Estimates, from a fitted model

Columns: ML-estimated band gap [electron volts]; ML-estimated enthalpy of formation [eV atom⁻¹]
Mg0.96Pb0.04O (Fm-3m) = 6.16 -3.01
GeLaNaSe4 = 2.38 -1.29
LiYb2Br5 = 2.81 -2.15
Bi5IS7 = 1.12 -0.35
Ta0.788As0.197S2 = 0.98 -0.95
AgP2Se6Yb = 1.27 -0.64
MgSc2IrO6 = 1.07 -2.81
SmAl3Fe2O8 = 2.60 -2.97
MgSb2MoO7 = 3.40 -1.97
Al0.81Ga0.19AgTe2 (I-42d) = 1.98 -0.41
Si3Al4 (P31c) = 0.98 -0.05
BaAs0.97Mo0.03 = 0.62 -1.17
NaGaAs2O7 (C2) = 4.83 -1.77
LaFeSe3 (Pnma) = 0.38 -1.35
RbLaGeSe4 = 2.48 -1.36
CuAsGeSe4 = 1.22 -0.25